{"formula": "Ag7AsS6", "sg": "#198", "case": "H_i defect", "xc": "ML-HSE", "remark": "further charges may be stable", "(+1/0) donor level above the valence band [eV]": 1.46}
{"formula": "M-LiTa3O8", "case": "C_O defect", "xc": "ML-r²SCAN with HSE06 band edges", "remark": "further charges may be stable", "(+1/0) donor level above the valence band [eV]": 3.28}
{"formula": "Ti2FePtSb2", "sg": "I-42d", "case": "Se on Sb's site", "xc": "ML-r²SCAN with HSE06 band edges", "remark": "further charges may be stable", "(+1/0) donor level above the valence band [eV]": 1.41}
{"formula": "RbLaCdS3", "sg": "#63", "case": "Ba_Rb defect", "xc": "ML-r²SCAN+rVV10 with HSE06 band edges", "remark": "further charges may be stable", "(+1/0) donor level above the valence band [eV]": 3.29}
{"formula": "Al2Se3", "sg": "Cc", "case": "interstitial Se", "xc": "ML-r²SCAN with HSE06 band edges", "remark": "further charges may be stable", "(+1/0) donor level above the valence band [eV]": 0.50}
{"formula": "CN", "sg": "#194", "case": "N_i defect", "xc": "ML-DD-RSH-CAM", "remark": "further charges may be stable", "(+1/0) donor level above the valence band [eV]": 1.58}
{"formula": "silicon carbide", "sg": "#186", "case": "Al_Si defect", "xc": "ML-HSE", "remark": "further charges may be stable", "(+1/0) donor level above the valence band [eV]": 0.01}
{"formula": "Ge3Mo2O12", "sg": "#15", "case": "Nb_Mo defect", "xc": "ML-r²SCAN with HSE06 band edges", "remark": "further charges may be stable", "(+1/0) donor level above the valence band [eV]": 1.01}
{"formula": "Ca5Ga2Sb6", "sg": "#55", "case": "S_Sb defect", "xc": "ML-HSE", "remark": "further charges may be stable", "(+1/0) donor level above the valence band [eV]": 0.32}
{"formula": "CdZn4Se5", "sg": "#160", "case": "vanadium dopant on a zinc site", "xc": "ML-r²SCAN with HSE06 band edges", "remark": "further charges may be stable", "(+1/0) donor level above the valence band [eV]": 1.21}
{"formula": "InAl2P3", "sg": "Cc", "case": "P on Al's site", "xc": "ML-HSE", "remark": "further charges may be stable", "(+1/0) donor level above the valence band [eV]": 1.49}
{"formula": "aluminum tetraoxycarbide", "sg": "#36", "case": "P_C defect", "xc": "ML-r²SCAN with HSE06 band edges", "remark": "further charges may be stable", "(+1/0) donor level above the valence band [eV]": 4.42}
{"formula": "Ca6H10C7N5", "sg": "Pa-3", "case": "N vacancy", "xc": "ML-DD-RSH-CAM", "remark": "further charges may be stable", "(+1/0) donor level above the valence band [eV]": 3.69}
{"formula": "Ga3AsS3", "sg": "#17", "case": "Br_S defect", "xc": "ML-r²SCAN+rVV10 with HSE06 band edges", "remark": "further charges may be stable", "(+1/0) donor level above the valence band [eV]": 1.93}
{"formula": "Y5N3Te3", "sg": "#63", "case": "F_Te defect", "xc": "ML-DD-RSH-CAM", "remark": "further charges may be stable", "(+1/0) donor level above the valence band [eV]": 1.64}
{"formula": "Cd3ZnSe4", "sg": "#215", "case": "Cr_Cd defect", "xc": "ML-HSE", "remark": "further charges may be stable", "(+1/0) donor level above the valence band [eV]": 0.44}